Surrogate-model predictions

{"compound": "Rh2O3(100) [Pbcn] with a LiBr(110) [Fm-3m] overlayer", "method": "estimated r2SCAN+rVV10", "interface separation energy [J m⁻²]": 1.07}
{"compound": "PaAs(100) [Fm-3m] with a Ta2Si(101) [I4/mcm] overlayer", "method": "estimated r2SCAN+rVV10", "interface separation energy [J m⁻²]": 2.91}